{"formula": "BaSr3F8", "sg": "Pm-3m", "case": "vanadium substituting for Sr", "xc": "ML-HSE06", "remark": "further charges may be stable", "transition level ε(0/1−) measured from the VBM [eV]": 7.82}
{"formula": "YMnO2(BO3)", "sg": "P3", "case": "temperature: 300 K", "xc": "ML-r2SCAN+U", "isotope-pure lattice thermal conductivity (LTC) [W/mK]": 6.8}